These calculated values have been blurred a little, so none is exact.

Result for the Ru (10-15) grain boundary with S at interstitial site 1, approximate r²SCAN level, segregation energy normalized by the number of defects: -2.02 eV.
For a Σ11(113) grain boundary in Rh with P in hole 1, the approximate r2SCAN (VASP, on a learned potential's structure, cutoff ev: 450, mesh ang: 32, semicore: True) segregation energy normalized by the number of defects is -0.93 eV.
For a Σ3(112) grain boundary in W with F at interstitial site 1, Si at interstitial site 3 and substitutional S at the compressed site, in a 3-fold supercell, approximate r2SCAN (Ansatz, on a learned potential's structure, mesh ang: 24, spin orbit: True) gives the segregation energy normalized by the number of defects as -0.65 eV.
The short answer is that the approximate LDA (Quantum ESPRESSO, on a learned potential's structure, mesh ang: 32) segregation energy normalized by the number of defects for the Ru (10-15) grain boundary with S at interstitial site 1 is -1.79 eV.
For the segregation energy normalized by the number of defects for the Ru (31-40) grain boundary (structure 2) with C at interstitial site 1, the approximate r²SCAN value is -1.2 eV.
For a Σ5(210) grain boundary in Rh with C in hole 1, the segregation energy normalized by the number of defects expected from approximate r²SCAN is about -0.54 eV.
At the approximate r²SCAN level, the segregation energy normalized by the number of defects for a Σ5(310) GB in W with S substituted at the compressed site is -3.5 eV.
Approximate r2SCAN (VASP, on a learned potential's structure, grain ang: 15, mesh ang: 32, relaxed ang: 10) | a Mo Σ3(111) grain boundary with a vacancy at the loose site | segregation energy normalized by the number of defects | about -3.07 eV
In the case of a Σ13(320) grain boundary in Cu with S in hole 1 and O for its roomy atom, in a 2-fold cell, the segregation energy normalized by the number of defects from approximate r²SCAN is -0.67 eV.
In the case of the Ir Σ5(210) grain boundary with P at interstitial site 1, the segregation energy normalized by the number of defects from approximate HSE06 (VASP, on a learned potential's structure, coarse mesh) is about -2.3 eV.
The entry for W Σ3(112) with Si_W at the tight GB site (2× cell) records the approximate r2SCAN (VASP, on a learned potential's structure, mesh ang: 45) segregation energy normalized by the number of defects as 0.02 eV.
With the approximate r2SCAN (VASP, on a learned potential's structure, mesh ang: 32) functional, the segregation energy normalized by the number of defects for a Σ5(310) copper grain boundary with co-segregated interstitial sulfur (site 1) and interstitial oxygen (site 2) works out to about -1.2 eV.
The predicted segregation energy normalized by the number of defects for a Σ9(221) boundary in rhodium with carbon segregated to interstitial site 1, using approximate r²SCAN, is -0.4 eV.
For reference, the approximate r²SCAN segregation energy normalized by the number of defects for a Σ3(111) grain boundary in W with its roomy atom taken out and its tight atom taken out is -3.38 eV.
In approximate r²SCAN, the segregation energy normalized by the number of defects associated with a Σ3(111) grain boundary in Mo with N for its roomy atom, in a 2-fold cell is about -1.55 eV.
Here the segregation energy normalized by the number of defects for a (10-11) grain boundary in Ru with C in hole 1 and C in hole 3 is given by approximate r²SCAN as about -0.16 eV.
With the approximate r2SCAN (Ansatz, relaxing) functional, the segregation energy normalized by the number of defects for a Σ5 twist (100) grain boundary in Cu with S in hole 1 and S for its tight atom works out to -0.33 eV.
If you need the segregation energy normalized by the number of defects for a Σ13(320) grain boundary in Mo with its roomy atom taken out and its tight atom taken out, approximate r2SCAN (Ansatz, on a learned potential's structure, grain ang: 14, mesh ang: 32) gives -2.1 eV.
